Estimates, from a fitted model

For each compound: ML-estimated total thermal conductivity [W/(m K)]; ML-estimated volume per atom V₀ [Å³]; ML-estimated bulk modulus K [GPa]
Cu3NbS3.56Se0.44, 2.89 20.4 44.7
CrGeSe3, 2.78 22.2 41.0
Zn3S6Si2, 2.92 20.6 43.7
EuFBaSbSe3, 0.70 27.2 34.4
NiO2, 61 9.76 75
Sr12Os2Br18O7, 1.02 26.2 32.8
Pbca CrS2, 16.3 16.92 55
Re3S4Cl, 2.32 21.0 26.1
In3Hg2Ag3S8, 0.66 24.2 50.1
R-3m NaSmTe2, 1.63 32.5 29.9
Ag3Tm4Ho3O12, 2.09 14.50 131
Pt2PdSe6, 4.10 20.4 51
SrLaPbS3F, 1.02 23.8 54
RuSe0.096S1.824, 14.3 14.86 185
AgMg3CaSb3, 1.69 26.0 43.0
Y0.94In0.06BO3, 4.97 11.17 157
AgGa2RbSe4, 0.68 27.6 28.7
TiAg2SeO6, 1.10 13.17 68
Ba0.95Sr0.05Zn2Sb2, 1.42 27.9 46.1
HScW2O8, 3.00 11.28 129
MoFeP, 9.7 12.25 242
Ga2Mg3Ge3O12, 4.32 10.28 155
Zr1.12Ir0.833O0.147Sb0.9, 3.84 19.60 159
Zr0.84Y0.16O1.926, 2.09 11.90 177
Mg0.982Ca1.004Mn0.003Fe0.0104Ni0.0006C2O6, 5.7 10.59 98
Cr4HoGe8, 3.66 15.55 114
GdSiTe3 (P-3, #147), 1.08 31.5 29.8
Fe5In3O12, 8.3 11.47 182
Nb0.6Ge0.4Se2, 2.08 23.0 41.6
Gd2Ce2O7, 5.2 14.12 166
GaNaICl3, 0.71 30.8 12.6
Al2Ca5P6 (Pbam, #55), 2.43 22.3 61